Estimates, from a fitted model

Columns: ML-estimated bandgap [electron volts]; ML-estimated total thermal conductivity [W/(cm K)]; ML-estimated Young's modulus E [gigapascals]; ML-estimated Debye temperature Θ_D [kelvins]; ML-estimated atomic volume Ω [Å³ per atom]
Ag9CaGd3Ge2O14 2.1 0.011 75 263 14.70
Dy10OSe14 1.9 0.012 86 233 24.1
K2ZrCl4Br2 (Fm-3m) 3.7 0.0076 21.2 174 29.8
CaNd2Te4 1.3 0.012 51 186 34.0
Mo0.97Ge0.03Se2 1.5 0.25 80 253 20.1
Gd0.85Sc1.15Se3 1.2 0.012 81 252 24.1
K1.5Rb0.5SnF6 7.2 0.018 32.8 242 16.28
Te3Ag3Sb 1.0 0.0028 19.5 111 27.7
F3Hg3O4V 2.8 0.009 52 192 14.26
AlO5PSr 7.4 0.028 142 551 11.93
Er3Li2Bi3W6S28 1.5 0.012 52 223 22.6
Mn0.7Cu0.3Br2 2.7 0.018 21.6 142 26.9
FeOS (P21/c) 1.4 0.067 200 548 12.61
LaO6RbSe2 4.9 0.014 47.3 255 17.32
Cd2HgSe4Zn 1.2 0.012 49.6 186 26.7
Cu2K2Se4Sr 1.1 0.021 40.3 201 25.6
Mn0.3Fe0.7O 1.9 0.044 132 445 10.48
Au0.2Lu1.8O3 3.2 0.035 197 367 13.22
Ba0.05Ca0.95B2Te4 1.4 0.019 34.4 181 26.7
Al0.34Ga1.52Cr0.14O2.94S0.06 4.3 0.044 215 581 10.75
NaYb0.25Sc0.75Se2 1.9 0.019 69 258 23.2
FeSe2Tl2 0.9 0.0079 30.9 133 26.5
Ba3Mg2In2B6Se17 2.4 0.008 39.0 198 24.7
Sr0.3Ca0.3Mo0.75Pb0.4W0.25O4 3.5 0.017 80 301 14.16